Estimates for ideal, clean interfaces

Fm-3m ScAs(100) on C2/m CoGe(001) by ML-predicted r2SCAN+rVV10 => work of interfacial separation 2.5 J m-2
F-43m InP(100)/Pa-3 FeS2(100) by ML-predicted r2SCAN+rVV10 => work of interfacial separation 1 J m-2
MoC(10−11) covered by Rh(111) by ML-predicted r2SCAN+rVV10 (remark: this method has passed no lab check, and failed one on pairs that react) => work of separation (WoS) 4.6 J m-2
Fm-3m ScSe(100)/Pm-3m TbMg(110) by ML-predicted r2SCAN+rVV10 => work of interfacial separation 1.4 J m-2
Fd-3m MgSc2S4(110)/Cc Cu2SiS3(010) by ML-predicted r2SCAN+rVV10 => work of interfacial separation 0.7 J m-2
R-3c TeO3(01-12)/Pnma Sr3SiO(010) by ML-predicted r2SCAN+rVV10 => work of interfacial separation 5.1 J m-2
I4/mcm W2B(101)/R-3m Ba3P2O8(01-15) by ML-predicted r2SCAN+rVV10 (remark: this method failed a lab check: work of separation) => work of interfacial separation 1.4 J m-2
P6_3mc ZnS(0001)A/R-3m NaYS2(0001) by ML-predicted r2SCAN+rVV10 => work of interfacial separation 0.3 J m-2
I4/mmm Ba3In2O6(001)/Fm-3m CaS(100) by ML-predicted r2SCAN+rVV10 => work of interfacial separation 1.3 J m-2
I4/mmm Pt2Si(112)/Fm-3m K2O(110) by ML-predicted r2SCAN+rVV10 (remark: this method failed a lab check: work of separation) => work of interfacial separation 1.5 J m-2
Pm-3m YPd3(111)/P-3m1 ZrSe2(0001) by ML-predicted r2SCAN+rVV10 (remark: this method failed a lab check: work of separation) => work of interfacial separation 1.3 J m-2
Pa-3 ZnSe2(110)/I-42d CdSnAs2(110) by ML-predicted r2SCAN+rVV10 => work of interfacial separation 0.7 J m-2
Pnma MoO3(100)/Pnnm InS(100) by ML-predicted r2SCAN+rVV10 => work of interfacial separation 0.2 J m-2
P2_1/m MoTe2(001)/Imm2 Cu2GeTe3(121) by ML-predicted r2SCAN+rVV10 => work of interfacial separation 0.2 J m-2
P2_1/m Pt6Si5(001)/Fm-3m Pd(110) by ML-predicted r2SCAN+rVV10 => work of interfacial separation 4.3 J m-2
BaWO4(001) covered by Ir(001) by ML-predicted r2SCAN+rVV10 (remark: this method failed a lab check: a work of adhesion's change between two substrates) => work of separation (WoS) 1.1 J m-2